Surrogate-model predictions for possibly hypothetical materials (not calculations)

formula, theory, remark, mean coordination of the cations
"amorphous barium boron hafnium oxide (B/(Ba+B+Hf) = 0.44, Hf/(Ba+B+Hf) = 0.07)", ML-r2SCAN+rVV10, a learned potential made the glass, 5.52
"a-BMgON (25.2 at.% B, 21.5 at.% Mg, 41.6 at.% O and 11.7 at.% N)", ML-r2SCAN+rVV10, a learned potential made the glass, 3.89
amorphous Al43Cu36Si21 oxide, ML-r2SCAN+rVV10, a learned potential made the glass, 4.33
amorphous Sn58Hf23In19 oxide, ML-r2SCAN+rVV10, a learned potential made the glass, 5.98
amorphous Al70Zr21Ba5Y4 oxynitride with 26% N, ML-r2SCAN+rVV10, a learned potential made the glass, 4.91
amorphous Al/Sc-doped La2O3 (16 cation % Al and 7 cation % Sc), ML-r2SCAN+rVV10, a learned potential made the glass, 6.11
"a-SiWON (32.7 at.% Si, 3.2 at.% W, 42.3 at.% O and 21.8 at.% N)", ML-r2SCAN+rVV10, a learned potential made the glass, 4.11
"amorphous hafnium phosphorus lanthanum zinc oxide (P/(Hf+P+La+Zn) = 0.29, La/(Hf+P+La+Zn) = 0.1, Zn/(Hf+P+La+Zn) = 0.08)", ML-r2SCAN+rVV10, a learned potential made the glass, 5.56